Within ML-r2SCAN+rVV10 with HSE06 band edges, a rutile-type RuO2(101) contact on tetragonal InGaSb2(100) [zincblende (110)] (remark: this method failed a lab check) is found to have a barrier height ΦBn of 0.08 eV.

Within ML-r2SCAN+rVV10 with HSE06 band edges, a CsCl-type PrMg(110) contact on tetragonal Ba2ZnN2(001), fit 2 (remark: this method failed a lab check; 4f levels left out) is found to have a barrier height ΦBn of 0.30 eV.

a TaN(10-10) (P-6m2) contact on cubic NaCl(100) was studied in ML-r2SCAN+rVV10 with HSE06 band edges (remark: this method failed a lab check), where its barrier height ΦBn equals 4.41 eV.

P4/mmm TiAl(110) on I4/mmm Ba2PbO4(001) was studied in ML-r2SCAN+rVV10 with HSE06 band edges (remark: this method failed a lab check), where its barrier height ΦBn equals -0.28 eV.

Within ML-r2SCAN+rVV10 with HSE06 band edges, Fm-3m Ag(110) on Pna21 ZnSiN2(010), fit 2 (remark: this method failed a lab check) is found to have a barrier height ΦBn of 2.35 eV.

Within ML-r2SCAN+rVV10 with HSE06 band edges, a rhombohedral LiPb(01-12) contact on spinel MgSc2S4(110) (remark: this method failed a lab check) is found to have a barrier height ΦBn of 0.15 eV.

a hexagonal WC(10-10) contact on CaCuAs(10-10) (P6_3/mmc) was studied in ML-r2SCAN+rVV10 with HSE06 band edges (remark: this method failed a lab check), where its barrier height ΦBn equals 0.75 eV.

Within ML-r2SCAN+rVV10 with HSE06 band edges, a face-centered cubic Al(110) contact on loellingite FeAs2(010) (remark: this method failed a lab check) is found to have a barrier height ΦBn of 0.41 eV.

Within ML-r2SCAN+rVV10 with HSE06 band edges, a face-centered cubic Pd(110) contact on orthorhombic AlInN2(110) [wurtzite (10-10)] (remark: this method failed a lab check) is found to have a barrier height ΦBn of 0.97 eV.

Within ML-r2SCAN+rVV10 with HSE06 band edges, a hexagonal V2AlC(0001) contact on orthorhombic KO(111) (remark: this method failed a lab check) is found to have a barrier height ΦBn of 3.36 eV.

Within ML-r2SCAN+rVV10 with HSE06 band edges, a B2 SmRh(100) contact on cubic BeS(100) (remark: this method failed a lab check; 4f levels left out) is found to have a barrier height ΦBn of 1.50 eV.

Within ML-r2SCAN+rVV10 with HSE06 band edges, a CsCl-type TbMg(100) contact on cubic AlP(100) (remark: this method failed a lab check; 4f levels left out) is found to have a barrier height ΦBn of 0.51 eV.

a tetragonal MoB(001) contact on cubic CaO(100) was studied in ML-r2SCAN+rVV10 with HSE06 band edges (remark: this method failed a lab check), where its barrier height ΦBn equals 2.54 eV.

a δ-TaNi3(010) contact on cubic SrO(100) was studied in ML-r2SCAN+rVV10 with HSE06 band edges (remark: this method failed a lab check), where its barrier height ΦBn equals 0.91 eV.

I4/mcm V5Si3(101) on F-43m BN(110) was studied in ML-r2SCAN+rVV10 with HSE06 band edges (remark: this method failed a lab check), where its barrier height ΦBn equals 2.98 eV.

Within ML-r2SCAN+rVV10 with HSE06 band edges, a B1 LaBi(100) contact on cubic HfO2(110), fit 2 (remark: this method failed a lab check) is found to have a barrier height ΦBn of 1.28 eV.

Within ML-r2SCAN+rVV10 with HSE06 band edges, P-6m2 WN(10-10) on Fm-3m NaCl(100) (remark: this method failed a lab check) is found to have a barrier height ΦBn of 4.01 eV.

Within ML-r2SCAN+rVV10 with HSE06 band edges, a tetragonal Pd4Se(110) contact on cubic NaCl(100) (remark: this method failed a lab check) is found to have a barrier height ΦBn of 2.73 eV.

Within ML-r2SCAN+rVV10 with HSE06 band edges, a fluorite-type PtIn2(111) contact on rhombohedral CdCl2(0001) (remark: this method failed a lab check) is found to have a barrier height ΦBn of 0.24 eV.

Pnma NiGe(101) on P63/m Ba4Ta2O9(0001) was studied in ML-r2SCAN+rVV10 with HSE06 band edges (remark: this method failed a lab check), where its barrier height ΦBn equals 3.90 eV.

Within ML-r2SCAN+rVV10 with HSE06 band edges, a cubic TmMg(111) contact on cubic Rb2O(111) (remark: this method failed a lab check; 4f levels left out) is found to have a barrier height ΦBn of 0.27 eV.

Within ML-r2SCAN+rVV10 with HSE06 band edges, a tetragonal TaAs(101) contact on chalcopyrite AgAlTe2(110) (remark: this method failed a lab check) is found to have a barrier height ΦBn of 0.94 eV.

Within ML-r2SCAN+rVV10 with HSE06 band edges, a bct In(101) contact on hexagonal MoTe2(0001) (remark: this method failed a lab check) is found to have a barrier height ΦBn of 0.31 eV.

Within ML-r2SCAN+rVV10 with HSE06 band edges, P21/c MoO2(10-1) on R-3m CuRhO2(01-12) (remark: this method failed a lab check) is found to have a barrier height ΦBn of 1.31 eV.